Machine-learning estimates, not calculations

| Crystal | Method | Remark | Work per unit area to separate the interface into two free surfaces [J/m²] |
|---|---|---|---|
| CsCl-type SmRh(111) deposited on rhombohedral Al2O3(0001) | estimated r2SCAN+rVV10 | this method failed a lab check: work of separation | 2.88 |
| trigonal HfTe2(0001) deposited on fcc Cu(110) | estimated r2SCAN+rVV10 | - | 1.13 |
| orthorhombic NiSi(001) deposited on hexagonal Ta2AlC(0001) | estimated r2SCAN+rVV10 | - | 4.5 |
| cubic SrHg(100) deposited on hexagonal PtSn(10-10) | estimated r2SCAN+rVV10 | - | 1.75 |